Compound, Symmetry, System, Method, Remark, Formation energy with Fermi level in mid gap [eV]
Zr2ON2, P1, "N vacancy, in the growth that favours it most", ML-r2SCAN with HSE06 band edges, further charges may be stable, 0.53